Learned estimates of DFT results for real and hypothetical materials (not simulated directly)

Sr$_{3}$ScHfGeO$_{8}$F [P4mm]
functional: ML-hybrid DFT (HSE06)
predicted lowest direct bandgap: 5.03 eV

Cs$_{3}$Ta(O$_{2}$)$_{4}$ (cesium tetraperoxotantalate) [I$\bar{4}$2m]
functional: ML-DFT (r2SCAN)
predicted lowest direct bandgap: 4.09 eV